Approximate values from a learned model for materials that may not exist (not first-principles results).

We ran ML-r2SCAN+U and HSE06 on Li$_{2}$UO$_{2}$(BO$_{3}$) in Cmcm, orthorhombic and found that its strongest infrared line is 1248 cm-1.
We ran ML-r²SCAN on CuCSeS in Cc, monoclinic and found that its strongest infrared line is 1139 cm-1.